BiRuO$_4$ (P2$_1$/c, #14); ML-r²SCAN and PBEsol+U; static k value 74
Ga$_3$GeTe$_2$Se$_2$ (Cmm2, #35); ML-r2SCAN meta-GGA; static k value 11.5
K2Ni2NpS4 (C2/m); ML-r2SCAN meta-GGA; static k value 12.6
KCd2Br5 (P21/m); ML-r²SCAN+rVV10; static k value 9.1
TmTeO$_4$ (I4$_1$22, #98); ML-r²SCAN+U and HSE06; static k value 16.3
CeO2 (P21/c); ML-HSE06 hybrid DFT; static k value 26.1
Ca$_7$(SiN$_2$)$_3$F$_8$ (P2$_1$/m, #11); ML-r²SCANh; static k value 12.4
Ca3Ga2Si3O12 (Ia-3d); ML-r2SCAN meta-GGA; static k value 9.4
SrMo$_3$O$_{10}$ (P2$_1$/c, #14); ML-r²SCANh; static k value 20.0
GaZrTaO$_6$ (P321, #150); ML-r²SCAN, with HSE06's ε∞; static k value 31.7
GeIn$_2$SrO$_6$ (Ibca, #73); ML-r²SCANh; static k value 12.0
SrPtP$_2$O$_8$ (P4$_3$2$_1$2, #96); ML-r2SCAN meta-GGA; static k value 7.7
C$_6$H$_{12}$CaCoO$_{12}$ (C2/c, #15); ML-r²SCAN+U and HSE06; static k value 4.76
CaNbSnAu$_2$F$_{18}$ (Cc, #9); ML-r²SCAN+U+rVV10 and HSE06; static k value 5.41
BaSr$_3$Mg$_3$CdSe$_8$ (P2$_1$, #4); ML-r²SCAN and r²SCAN+rVV10; static k value 11.6
Na$_3$Li$_3$Lu$_4$O$_9$ (R3m, #160); ML-HSE06 hybrid DFT; static k value 14.7
Th$_2$Zr$_2$SiP$_2$O$_{15}$ (P$\bar{1}$, #2); ML-r2SCAN meta-GGA; static k value 14.7
MgHg$_2$Cd$_2$Te$_5$ (I$\bar{4}$m2, #119); ML-r²SCAN and r²SCAN+rVV10; static k value 13.9
CaSnTiO$_5$ (C2/c, #15); ML-r²SCANh; static k value 38.9
BaNa2MgV2O8 (P-3); ML-r2SCAN meta-GGA; static k value 11.2
InIrS (P2$_1$3, #198); ML-r2SCAN meta-GGA; static k value 27.5
LiZnBeAlS$_4$ (P2$_1$, #4); ML-r2SCAN meta-GGA; static k value 7.4
Pd(ClO$_3$)$_2$·H$_2$O (P2$_1$/c, #14); ML-r²SCAN0; static k value 4.69
SnMoO$_4$ (P2/c, #13); ML-r²SCANh; static k value 20.7
La$_2$Si$_4$Sb$_3$P$_9$ (Cmc2$_1$, #36); ML-r2SCAN meta-GGA; static k value 18.4
FeSb(P$_2$O$_7$)$_2$ (Pna2$_1$, #33); ML-r²SCAN+U and HSE06; static k value 6.6
LaAg2PF4 (R3c); ML-r2SCAN meta-GGA; static k value 14.9
YNb3Pt4Br21Cl7 (Fddd); ML-r²SCAN0; static k value 5.71
H$_2$TiO$_3$ (C2/c, #15); ML-r2SCAN meta-GGA; static k value 16.1
NaPuMo$_2$O$_8$ (I$\bar{4}$, #82); ML-r²SCAN, with HSE06's ε∞; static k value 13.5
LaOs$_2$O$_6$ (P$\bar{3}$1m, #162); ML-r²SCAN, with HSE06's ε∞; static k value 22.8
NaFe$_{21}$O$_{32}$ (C2, #5); ML-r²SCAN+U and HSE06; static k value 16.7